Properties predicted by machine learning for materials that may not exist.

[ML-r2SCAN meta-GGA] Nd₂Zr₂O₇ in Fd3̄m, no. 227: phonon free energy at 200 K = 45 meV/atom
[ML-r2SCAN meta-GGA] TaCrSbRh₃₁W₄ in P4/nmm, no. 129: ε_2^inter(5 eV) = 7.6
[ML-r2SCAN meta-GGA] Tb2CoPd in P4/mmm: σ_abs/V for a small spherical nanoparticle in water at λ = 400–700 nm = 18 μm²/μm³
[ML-r2SCAN meta-GGA] RbEu₂H₆Cl₄F in P6₃/m, no. 176: in-plane (ab) hole effective mass = 48 mₑ
[ML-r2SCAN meta-GGA] Ba₂RuO₆ in Fm3̄m, no. 225: magnetic moment = 0.00 μB per atom
[ML-r2SCAN meta-GGA] Mg6AlGa7Pd4Au6 in I4mm: ε_2^inter(0.5 eV) = 101
[ML-r2SCAN+rVV10] CaZnS₂ in P4̄m2, no. 115: glass limit of κ_lat = 0.61 W/m-K
[ML-r2SCAN+U] Mn₃SeO₈ in P1, no. 1: energy offset ΔE to the next same-spin valence band = 0.28 eV
[ML-r2SCAN meta-GGA] Cu2VSi in P4/mmm: ε_2^inter(3 eV) = 16
[ML-r2SCAN shifted to the HSE06 gap] Cs₂HfTe₃Br₁₂ in R3̄m, no. 166: photon energy hν at the 1 per micron onset of direct absorption = 2.4 eV
[ML-r2SCAN meta-GGA] Zr2Ir3Cd in P63/mmc: real part of the relative permittivity at 633 nm = 1
[ML-r2SCAN+rVV10] C₁₅H₉Br₂P in P1̄, no. 2: energy offset of the second conduction band from the first = 0.0 eV
[ML-r2SCAN meta-GGA] Y₃CoB₇ in Cmcm, no. 63: bulk resistivity × electron mean free path = 32 ×10⁻¹⁶ Ω m²
[ML-r2SCAN+rVV10] C₁₅H₈Cl₂O₃ in P1̄, no. 2: theoretical density = 1.6 g cm⁻³
[ML-r2SCAN meta-GGA] Hf₂CrAl₃ in P6₃/mmc, no. 194: K/G = 1.23
[ML-r2SCAN+rVV10] Mg₂In₂Te₅ in P3̄m1, no. 164, T = 300 K: median heat-carrier lifetime = 12 ps
[ML-r2SCAN+rVV10, against HSE06's band edges] ordered Mg₀.₂₅Cd₀.₅Zn₀.₂₅Se in I4̄, no. 82, Na_Cd: deepest defect level measured from the nearest band edge = 0.46 eV
[ML-r2SCAN meta-GGA] Li₂MgSiSe₃S in Cm, no. 8, T = 300 K: four-phonon scattering as a percentage of all scattering of heat-carrying phonons = 11
[ML-r2SCAN meta-GGA] CsNa₂Sb in Pmmn, no. 59: estimated volume deformation potential of the minimum direct band gap = -3.0 eV
[ML-r2SCAN meta-GGA] Eu₂YbTaO₆ in C2/m, no. 12: net magnetization = 1.10 T
[ML-r2SCAN+rVV10 shifted to the HSE06 gap] Ba4SiAs4 in P42/nmc: RI at 589 nm (along c) = 3.4
[ML-r2SCAN meta-GGA] Ni₅Cr₃ in I4̄m2, no. 119: bulk modulus of elasticity = 172 GPa
[ML-r2SCAN meta-GGA] Zr₆CuSe₂ in P6̄2m, no. 189: Poisson ratio = 0.28
[ML-r2SCAN meta-GGA] Sc₃ZrSi₂W₂ in P4/mmm, no. 123: atomisation energy per atom = 5.8 eV/atom